orthorhombic BaRhZnSb (Cmcm, No. 63)
functional: ML-r2SCAN+rVV10
reflectance (λ = 650 nm): 48.9 %

LaMn5Ga2 (Immm)
functional: ML-r2SCAN meta-GGA
reflectance (λ = 650 nm): 53.8 %

tetragonal SrCu2F (P4/mmm, No. 123)
functional: ML-r2SCAN meta-GGA
reflectance (λ = 650 nm): 44.5 %

tetragonal Al2PdAu4 (I4/mmm, No. 139)
functional: ML-r2SCAN meta-GGA
reflectance (λ = 650 nm): 72.2 %

orthorhombic Ir2Ni3Os (Cmmm, No. 65)
functional: ML-r2SCAN meta-GGA
reflectance (λ = 650 nm): 76.0 %

Y3Sc3Al8 (Immm)
functional: ML-r2SCAN meta-GGA
reflectance (λ = 650 nm): 54.6 %

orthorhombic Sr4Hf4Rh3Au2 (Pmn2_1, No. 31)
functional: ML-r2SCAN meta-GGA
reflectance (λ = 650 nm): 48.5 %

La2EuH8 (Immm)
functional: ML-r2SCAN meta-GGA
reflectance (λ = 650 nm): 18.2 %

orthorhombic LaDy3In7Ni3Pt (Cmcm, No. 63)
functional: ML-r2SCAN meta-GGA
reflectance (λ = 650 nm): 54.9 %

trigonal Ba3Ga6Cr2As (P-3m1, No. 164)
functional: ML-r2SCAN+rVV10
reflectance (λ = 650 nm): 50.9 %

orthorhombic NdNiSe5S2 (Cmcm, No. 63)
functional: ML-r2SCAN+rVV10
reflectance (λ = 650 nm): 48.2 %

HfPt3Zn2 (P-3m1)
functional: ML-r2SCAN meta-GGA
reflectance (λ = 650 nm): 65.2 %

orthorhombic Ca3Mn2Ga9 (Immm, No. 71)
functional: ML-r2SCAN meta-GGA
reflectance (λ = 650 nm): 57.9 %

PdIn6Ge2 (P-62m)
functional: ML-r2SCAN meta-GGA
reflectance (λ = 650 nm): 78.8 %

orthorhombic ordered CaIn3.75Ga1.25Pd2 (Immm, No. 71)
functional: ML-r2SCAN meta-GGA
reflectance (λ = 650 nm): 66.3 %

tetragonal Y3Ga12Al (P4/mmm, No. 123)
functional: ML-r2SCAN meta-GGA
reflectance (λ = 650 nm): 77.2 %

orthorhombic BaCuAs2 (Cmcm, No. 63)
functional: ML-r2SCAN meta-GGA
reflectance (λ = 650 nm): 44.4 %

tetragonal YWIr2 (P4/mmm, No. 123)
functional: ML-r2SCAN meta-GGA
reflectance (λ = 650 nm): 55.6 %

hexagonal Ca3MoAl3Ge2 (P-62m, No. 189)
functional: ML-r2SCAN meta-GGA
reflectance (λ = 650 nm): 48.0 %

tetragonal Ba10Sb4S3 (I4/mmm, No. 139)
functional: ML-r2SCAN+rVV10
reflectance (λ = 650 nm): 24.3 %

tetragonal Pt4AgZn5 (P4/mmm, No. 123)
functional: ML-r2SCAN meta-GGA
reflectance (λ = 650 nm): 65.7 %

orthorhombic PdCu5Al6 (Immm, No. 71)
functional: ML-r2SCAN meta-GGA
reflectance (λ = 650 nm): 69.6 %

Y9Mg27Cr6NiAg6 (Immm)
functional: ML-r2SCAN meta-GGA
reflectance (λ = 650 nm): 64.9 %

tetragonal Sc4Zn2ReN5 (I4mm, No. 107)
functional: ML-r2SCAN meta-GGA
reflectance (λ = 650 nm): 39.7 %